Surrogate-model predictions

## Immm CsS(011) on top of I-42m Ag2BaGeS4(110)
ML-predicted r2SCAN+rVV10 results
ideal work of separation: 0.47 J m-2

## I4/mcm Ni2B(110) on top of P63/mmc Ti3AlC2(0001)
ML-predicted r2SCAN+rVV10 results
ideal work of separation: 4.91 J m-2

## Fm-3m Ca(100) on top of Im-3m Cr(110)
ML-predicted r2SCAN+rVV10 results
ideal work of separation: 2.14 J m-2

## Fd-3m Bi2Ir2O7(100) on top of Fm-3m ZrN(100)
ML-predicted r2SCAN+rVV10 results
ideal work of separation: 3.03 J m-2

## I4/mmm In(110) on top of P-6m2 TaN(10-10)
ML-predicted r2SCAN+rVV10 results
ideal work of separation: 1.08 J m-2

## I4/mmm Li2CN2(100) on top of I41/amd ThCl4(101)
ML-predicted r2SCAN+rVV10 results
ideal work of separation: 0.33 J m-2

## Fm-3m Co2MnGe(100) on top of Fm-3m Ni(111)
ML-predicted r2SCAN+rVV10 results
ideal work of separation: 4.45 J m-2

## F-43m TmNiSb(100) on top of P-4m2 InGaAs2(100) [zincblende (110)]
ML-predicted r2SCAN+rVV10 results
ideal work of separation: 1.52 J m-2

## Fm-3m CdO(100) on top of C2/m Ga4GeO8(20-1)
ML-predicted r2SCAN+rVV10 results
ideal work of separation: 0.47 J m-2

## Pm-3m TiIr3(110) on R-3m KPrO2(10-14)
ML-predicted r2SCAN+rVV10 results
remark: this method failed a lab check: work of separation
ideal work of separation: 1.37 J m-2

## P4/nmm LaOCl(001) on top of P-62m SrAs(10-10)
ML-predicted r2SCAN+rVV10 results
ideal work of separation: 0.6 J m-2

## Fm-3m Al(110) on top of I4/m Nb5Se4(110)
ML-predicted r2SCAN+rVV10 results
ideal work of separation: 1.19 J m-2

## Pm-3m ScPt(110) on top of P63/mmc C(0001)
ML-predicted r2SCAN+rVV10 results
ideal work of separation: 0.65 J m-2

## I41md NbP(103) on top of P4/nmm ZrSiS(001)
ML-predicted r2SCAN+rVV10 results
ideal work of separation: 0.55 J m-2

## Pm-3m TmTl(111) on Fm-3m TbTe(100)
ML-predicted r2SCAN+rVV10 results
ideal work of separation: 1.27 J m-2

## RuAl(110) on Ta-ended TaB2(0001) (aluminium diboride structure)
ML-predicted r2SCAN+rVV10 results
remark: this method has passed no lab check, and failed one on pairs that react
ideal work of separation: 5.27 J m-2

## Fd-3m C(100) on C2/m In2Ge2O7(010)
ML-predicted r2SCAN+rVV10 results
ideal work of separation: 0.9 J m-2

## R-3m RbSmO2(10-14) on top of F-43m ScAuSn(110)
ML-predicted r2SCAN+rVV10 results
ideal work of separation: 1.14 J m-2

## P-3m1 HfSe2(0001) on top of C2/c BiO2(111)
ML-predicted r2SCAN+rVV10 results
ideal work of separation: 0.58 J m-2

## P-3m1 SiTe2(01-11) on top of I-42d AgAlTe2(110)
ML-predicted r2SCAN+rVV10 results
remark: this method failed a lab check: work of separation
ideal work of separation: 0.2 J m-2

## Fm-3m Ag(100) on top of I4/mcm Ni2B(110)
ML-predicted r2SCAN+rVV10 results
ideal work of separation: 2.76 J m-2

## P63/mmc Er(0001) on top of P4/mmm NbIr(101)
ML-predicted r2SCAN+rVV10 results
ideal work of separation: 3.67 J m-2

## C2/m Ni3Sn4(001) on top of Fm-3m LiF(100)
ML-predicted r2SCAN+rVV10 results
remark: this method failed a lab check: work of separation
ideal work of separation: 0.34 J m-2

## Fm-3m YB12(100) on top of I-43d Sc4C3(100)
ML-predicted r2SCAN+rVV10 results
remark: this method failed a lab check: work of separation
ideal work of separation: 3.6 J m-2